Machine-learning estimates, not calculations

1. orthorhombic MgTi2O5(110) covered by triclinic HfZrO4(001) [baddeleyite (001)]: estimated r²SCAN+rVV10 ideal work of separation 1.46 J m⁻²
2. monoclinic Bi2O3(010) covered by t-HfO2(101): estimated r²SCAN+rVV10 ideal work of separation 0.65 J m⁻²
3. tetragonal CuGaS2(101) covered by cubic Si(110): estimated r²SCAN+rVV10 ideal work of separation 1.57 J m⁻²
4. Al3Sc(111) in contact with RuSi(110): estimated r²SCAN+rVV10 (remark: this method has passed no lab check, and failed one on pairs that react) ideal work of separation 2.98 J m⁻²
5. rhombohedral CaCN2(01-12) covered by hexagonal Cd(0001): estimated r²SCAN+rVV10 (remark: this method failed a lab check: work of separation) ideal work of separation 0.45 J m⁻²
6. body-centered cubic Nb(110) covered by monoclinic NbTe2(20-1): estimated r²SCAN+rVV10 ideal work of separation 1.98 J m⁻²
7. Pm-3m LaPd3(100) on P4/mmm MnIr(110): estimated r²SCAN+rVV10 ideal work of separation 3.98 J m⁻²
8. stannite-type Ag2ZnSnS4(001) covered by cubic CoAl2O4(100): estimated r²SCAN+rVV10 ideal work of separation 1.27 J m⁻²
9. cubic PbS(111) covered by hexagonal SrAgP(10-12): estimated r²SCAN+rVV10 ideal work of separation 0.82 J m⁻²
10. stannite-type Ag2ZnSnS4(103) covered by orthorhombic AlInN2(110) [wurtzite (10-10)]: estimated r²SCAN+rVV10 ideal work of separation 1.37 J m⁻²
11. tetragonal ScPO4(110) covered by cubic YSe(100): estimated r²SCAN+rVV10 (remark: this method failed a lab check: work of separation) ideal work of separation 0.72 J m⁻²
12. P63/mmc LaSeF(0001) on R-3m CuCrO2(1-102): estimated r²SCAN+rVV10 ideal work of separation 0.93 J m⁻²